# Properties predicted by machine learning for possibly hypothetical materials

Formula & Symmetry & Case & Method & Remark & Result \\
\hline
Sr2BaSi2Ge4O15 & Cc & Ba diffusion via vacancies, ion charge: 2, path: the easiest & ML-r²SCAN on a learned potential's paths & - & migration energy 1.8 eV \\
Ca2AgO2F & R-3m & - & ML-HSE06 & - & estimated band-gap energy 4.0 eV \\
Ba3La9Zr5Mn4 & Pm-3m & - & ML-r2SCAN & - & shear modulus 17 GPa \\
HfPd3 on InGaP2(110) & - & - & ML-r²SCAN with HSE06 band edges & this method failed a lab check & n-SBH 0.8 eV \\